formula & symmetry & functional & interband imaginary permittivity ε″ at 0.5 eV \\
\hline
Pd$_8$ZnAu$_2$ & #12 & ML-r²SCAN & 98 \\
AgAuSb$_2$Te$_4$ & #10 & ML-r2SCAN+rVV10 & 66 \\
Bi4Au3Ge & P4/mmm & ML-r²SCAN & 109 \\
AuAg5Sb & P4/mmm & ML-r²SCAN & 69 \\
Hf3Mg12In6Pt2Rh & I-4m2 & ML-r²SCAN & 64 \\
Sm6Hf9Au5C5 & Pmma & ML-r²SCAN & 51 \\
Sc$_2$In$_2$PdRhI$_2$ & #123 & ML-r²SCAN & 11.9 \\
CaMgCoAgN & P4/mmm & ML-r²SCAN & 31.4 \\
Ti$_2$Pd$_6$Pt & #12 & ML-r²SCAN & 70 \\
Y$_2$Ir$_3$AuGa$_4$ & #115 & ML-r²SCAN & 77 \\
DyGa2Sn14 & F-43m & ML-r²SCAN & 65 \\
CaAg$_2$Ga & #194 & ML-r²SCAN & 64 \\
BaPd$_4$Li$_2$In & #166 & ML-r²SCAN & 62 \\
Gd$_3$Co$_8$Sn$_4$ & #186 & ML-r²SCAN & 60 \\
Cr2TaGa2 & Immm & ML-r²SCAN & 30.0 \\
CaYPt2P2 & P-3m1 & ML-r²SCAN & 17.6 \\